Estimates for ideal, clean interfaces

Mo(110) deposited on Al-terminated V2AlC(0001) was studied in ML-predicted r2SCAN+rVV10 (remark: this method has passed no lab check, and failed one on pairs that react), where its separation work equals 4.5 J/m².
P4/mmm NbRu(101) on Pbca ZnAs(010) was studied in ML-predicted r2SCAN+rVV10 (remark: this method failed a lab check: work of separation), where its ideal work of separation (W_sep) equals 2.7 J/m².
Within ML-predicted r2SCAN+rVV10, Ru(10-10) [P63/mmc] with an YMg(100) [Pm-3m] overlayer is found to have an ideal work of separation (W_sep) of 3.8 J/m².
Within ML-predicted r2SCAN+rVV10, BaCu2S2(001) [Pnma] with a FeNi3(100) [Pm-3m] overlayer (remark: this method failed a lab check: work of separation) is found to have an ideal work of separation (W_sep) of 2.9 J/m².
Within ML-predicted r2SCAN+rVV10, P63/mmc WS2(0001) on Fm-3m AgBr(100) is found to have an ideal work of separation (W_sep) of 0.4 J/m².
Within ML-predicted r2SCAN+rVV10, InSe(0001) [P63/mmc] with a ZrSiSe(001) [P4/nmm] overlayer (remark: this method failed a lab check: work of separation) is found to have an ideal work of separation (W_sep) of 0.2 J/m².
Sc2C(01-11) [P-3m1] with a WSi2(001) [I4/mmm] overlayer was studied in ML-predicted r2SCAN+rVV10, where its ideal work of separation (W_sep) equals 4 J/m².
Within ML-predicted r2SCAN+rVV10, SrTiO3(110) [Pm-3m] with a Ti5Se4(100) [I4/m] overlayer (remark: this method failed a lab check: work of separation) is found to have an ideal work of separation (W_sep) of 0.7 J/m².